Machine-learning estimates for real and hypothetical materials (not simulated directly)

We ran ML-HSE06 on P substituting for Sn (P_Sn) in Nb2NiRuSn2 in I-42d (remark: further charges may be stable) and found that its transition level ε(+1/0) measured from the VBM is 0.55 eV.

When a vacant O site (Va_O) in K2Li4Be2O5 in P42/mnm is calculated with ML-r2SCAN with HSE06 band edges (remark: further charges may be stable), the transition level ε(+1/0) measured from the VBM is 3.55 eV.

When a Se interstitial (Se_i) in ordered Hg0.5Zn0.5Se in P-4m2 is calculated with ML-HSE06 (remark: further charges may be stable), the transition level ε(+1/0) measured from the VBM is 0.32 eV.

We ran ML-HSE06 on a vacant Te site (Va_Te) in BaZrTe3 in Pnma (remark: further charges may be stable) and found that its transition level ε(+1/0) measured from the VBM is 0.43 eV.

We ran ML-HSE06 on Ba substituting for O (Ba_O) in calcium oxalate in Pmna (remark: further charges may be stable) and found that its transition level ε(+1/0) measured from the VBM is 3.38 eV.

We ran ML-r2SCAN with HSE06 band edges on Sm on Cd's site in CdSiAsP in I212121 (remark: further charges may be stable; 4f levels left out) and found that its transition level ε(+1/0) measured from the VBM is 1.71 eV.

When a Ca interstitial (Ca_i) in SrCa5Te6 in C2/m is calculated with ML-HSE06 (remark: further charges may be stable), the transition level ε(+1/0) measured from the VBM is 2.36 eV.

We ran ML-r2SCAN with HSE06 band edges on Se on the Zn site (Se_Zn) in ZnIn4HgTe3Se2 in P1 (remark: further charges may be stable) and found that its transition level ε(+1/0) measured from the VBM is 0.15 eV.